At the ML-r2SCAN+rVV10 level, non-crystalline Se-Sb-In-Ge (19 at.% Sb, 9 at.% In and 6 at.% Ge, balance Se) (remark: a learned potential made the glass) shows an E of 20.6 GPa.
At the ML-r²SCAN level, Sc2ZrO5 [Cc] (at 300 K) shows a lattice thermal conductivity κ<sub>l</sub> in the absence of isotopic disorder of 7.7 W/(m K).
At the ML-r2SCAN+U level, BaZnCoF<sub>6</sub> [C2/c] shows a formation energy from the elements of -3.05 eV per atom.
According to an ML model of a dielectric-dependent hybrid with spin–orbit coupling, Ba0.5Ca0.5HfO3/SrZrO3 on Ca0.5Pb0.5HfO3(001) (remark: this method failed a lab check) has a valence band step from SrZrO<sub>3</sub> to Ba<sub>0.5</sub>Ca<sub>0.5</sub>HfO<sub>3</sub> of 0.01 eV.
According to ML-r2SCAN+rVV10, amorphous Ta65La30Ag5 oxide (remark: a learned potential made the glass) has a mass density (ρ) of 7.48 g/cc.
According to ML-r²SCAN, Si<sub>3</sub>Ge<sub>3</sub>N<sub>2</sub>O<sub>16</sub> [I-4] has a formation energy from the elements of -1.75 eV per atom.
At the ML-r2SCAN+rVV10 with HSE06 band edges level, tetragonal CsAuCl<sub>3</sub> (112)/cubic thallium chloride (110) shows a valence band step from TlCl to CsAuCl<sub>3</sub> of -0.34 eV.
At the ML-r2SCAN with HSE06's shift level, non-crystalline Si<sub>31.5</sub>Al<sub>4.7</sub>O<sub>51</sub>N<sub>12.8</sub> (remark: a learned potential made the glass; this method failed a lab check) shows a predicted Tauc optical gap of 5.95 eV.
According to ML-r2SCAN+rVV10, Fddd TiGe2(111) on Fm-3m Xe(111) (remark: this method failed a lab check) has a separation work of 0.20 J/m2.
According to ML-r2SCAN+rVV10, LiGaSe2 [P-4m2] has an electron effective mass m* of 0.207 m_0.
According to ML-HSE06, C<sub>13</sub>H<sub>14</sub>MnNO<sub>3</sub> [C2] has a predicted energy band gap of 4.54 eV.
At the ML-r2SCAN+rVV10 on a learned potential's paths level, Cs migration by the interstitial mechanism in CsFe4Te4 [C2/m] (path: the easiest) shows a migration energy barrier of 0.34 eV.
At the ML-r2SCAN+rVV10 with HSE06 band edges level, orthorhombic yttrium scandate (100)/tetragonal thulium oxyiodide (001) (remark: 4f levels left out) shows a valence band step from TmOI to YScO<sub>3</sub> of -0.16 eV.
According to ML-r²SCAN, LaCN<sub>2</sub> [C2] has an electron effective mass m* of 1.02 m_0.
According to ML-r2SCAN with HSE06 band edges, the point defect V<sub>P</sub> in K<sub>4</sub>In<sub>3</sub>GaP<sub>4</sub> [Pm] (remark: further charges may be stable) has a (+/0) charge transition level above the VBM of 0.72 eV.
At the ML-r²SCAN level, the Ir_Si + Si_Ir antisite pair in La<sub>3</sub>Si<sub>10</sub>Ir<sub>15</sub>S<sub>2</sub> [P-6m2] (charge: 0) shows a ΔE for site exchange of a nearby atom pair of 2.58 eV.
At the ML-r2SCAN+rVV10 with HSE06 band edges level, rhombohedral zinc metagermanate (0001)/orthorhombic barium magnesium fluoride (010) shows a valence band step from BaMgF<sub>4</sub> to ZnGeO<sub>3</sub> of 2.80 eV.
At the ML-r2SCAN+rVV10 level, amorphous Zr57Si27Cu16 oxide (remark: a learned potential made the glass) shows a formation energy per atom of -3.20 eV per atom.
According to ML-r²SCAN, non-crystalline Si-Mg-Al-O (cation ratio Si:Mg:Al = 55:42:3) (remark: a learned potential made the glass) has a formation energy per atom of -2.93 eV per atom.
At the ML-r²SCAN level, non-crystalline Al<sub>22.2</sub>Si<sub>15.4</sub>O<sub>58.6</sub>N<sub>3.7</sub> (remark: a learned potential made the glass) shows a predicted E<sub>g</sub> (with band tails) of 3.90 eV.
According to ML-r2SCAN+U, Ba<sub>24</sub>Mn<sub>7</sub>SiO<sub>40</sub> [I-4m2] has a formation energy from the elements of -2.73 eV per atom.
According to ML-r²SCAN, a-Mo-Zr-B (29 at.% Zr and 11 at.% B, balance Mo) (remark: a learned potential made the glass) has a mass density (ρ) of 8.33 g/cc.
According to ML-r2SCAN+rVV10 with HSE06 band edges, a cubic molybdenum (110) contact to trigonal selenium (10-10) (remark: this method failed a lab check) has an electron Schottky barrier of 1.20 eV.
At the ML-r2SCAN+rVV10 level, the (112) surface of CsFeSe2 [Immm] shows a surface energy γ of 0.29 J/m2.
At the ML-HSE06 on a learned potential's paths level, O vacancy diffusion in gadolinium iron garnet (Gd<sub>3</sub>Fe<sub>5</sub>O<sub>12</sub>) (ion charge: -2, path: the easiest) shows a migration energy barrier of 0.68 eV.
According to ML-r2SCAN+rVV10, LaSeF [P4/nmm] has a formation energy from the elements of -3.39 eV per atom.
According to ML-HSE06 with spin–orbit coupling, the Zn<sub>0.0625</sub>Cd<sub>0.9375</sub>Se–In<sub>0.1875</sub>Al<sub>0.8125</sub>As<sub>0.1875</sub>Sb<sub>0.8125</sub> heterointerface, (110) orientation, at the in-plane lattice constant of CdS<sub>0.75</sub>Te<sub>0.25</sub> (remark: this method failed a lab check) has a valence band step from In<sub>0.1875</sub>Al<sub>0.8125</sub>As<sub>0.1875</sub>Sb<sub>0.8125</sub> to Zn<sub>0.0625</sub>Cd<sub>0.9375</sub>Se of -1.24 eV.
At the ML-r2SCAN+rVV10 level, NaZn<sub>2</sub>GaSe<sub>4</sub> [I-4] shows a B<sub>0</sub> of 52 GPa.
According to ML-GGA-PBEsol, the Ir<sub>2</sub>Te<sub>5</sub>(001) surface [P1] has a surface energy γ of 0.63 J/m2.
According to ML-HSE06 with spin–orbit coupling, In0.5Ga0.5As0.5P0.5/Ge0.90625Sn0.09375 on MgS0.5Se0.5(110) (remark: this method failed a lab check) has a valence band step from Ge<sub>0.90625</sub>Sn<sub>0.09375</sub> to In<sub>0.5</sub>Ga<sub>0.5</sub>As<sub>0.5</sub>P<sub>0.5</sub> of -0.84 eV.
At the ML-r²SCAN level, SmHfZr<sub>4</sub>GeNbO<sub>16</sub> [P222<sub>1</sub>] shows a modulus of elasticity in shear of 61 GPa.
At the ML-HSE06 with spin–orbit coupling level, the indium arsenide–In<sub>0.125</sub>Al<sub>0.875</sub>Sb heterointerface, (001) orientation, at the in-plane lattice constant of GaAs<sub>0.75</sub>Sb<sub>0.25</sub> (remark: this method failed a lab check) shows a conduction band step from InAs to In<sub>0.125</sub>Al<sub>0.875</sub>Sb of 0.81 eV.